Estimates, from a fitted model

For each compound: ML-estimated bulk modulus [gigapascals]; ML-estimated average volume per atom [Å³ per atom]; ML-estimated enthalpy of formation [eV/atom]
P$_2$Sr$_3$ (space group C2/m) 41.5 31 -1.21
MgSb$_2$Si 51 29 -0.15
Cl$_5$V 9.5 26 -1.08
F$_3$HSn$_2$ 18.9 16.9 -1.66
GeZn 66 18.7 0.01
Cr$_2$LuO$_4$ 179 11.1 -2.87
OSi$_{12}$ 89 18.9 -0.21
Mn$_2$S$_4$Ti 61 18.5 -1.21
CaSi$_{1.5}$Ge$_{0.5}$O$_5$ (space group P$\bar{1}$) 136 11.2 -3.07
Fe$_2$S$_3$ 62 15.9 -0.54
Sc0.82Si0.3F3.18 66 14.7 -4.01
Nb0.67Mn2.33 146 13.4 -0.12
Mn$_3$O$_{15}$Sr$_3$Ti$_4$ 146 11.7 -3.04
Ba$_2$YI$_{0.1}$Cu$_{2.9}$O$_{6.85}$ 107 13.5 -2.14
Tl$_{1.3}$Cd$_{0.7}$Mn$_2$O$_7$ 180 11.4 -1.52
Al0.8Co6.07Mn0.25W0.88 214 11.6 -0.11
GeMgSe$_3$ 38.3 24 -0.80
ClNi 32.4 17.9 -0.67
Ir$_3$NbPr 208 17.5 -0.63
Ce$_3$K$_4$Se$_8$Tl 31.3 32 -1.75
BTe 37.9 21 -0.04
Sr$_{0.8}$Eu$_{0.2}$S 56 27 -2.45
K$_{1.86}$Na$_{0.14}$MgC$_2$O$_6$ 55 12.3 -2.16
N$_6$YZr$_5$ 216 12.4 -1.93
Ca$_4$F$_2$Ge$_2$O$_7$ 90 13.7 -3.09
Ni$_2$Mo$_3$C$_{0.8}$N$_{0.2}$ 323 12.1 -0.14
As$_{12}$HfOs$_4$ 160 17.6 -0.36
OPdS 45.8 16.1 -0.54
Ir0.41Rh0.59 303 13.9 -0.01
AsNO 39.4 14.9 -0.47
Fe$_{0.88}$Ni$_{0.12}$ (space group Fm$\bar{3}$m) 146 11.9 -0.01
BaCe$_{0.7}$Y$_{0.3}$O$_{2.925}$ 106 16.8 -3.54